Surrogate-model predictions

crystal & symmetry & system & functional & remark & transition level ε(2+/1+) measured down from the CBM [eV] \\
\hline
monoclinic HfO$_2$ & P2$_1$/c, #14 & O vacancy next to interstitial vanadium & estimated DFT-HSE06 & shallow levels aren't counted & 2.28 \\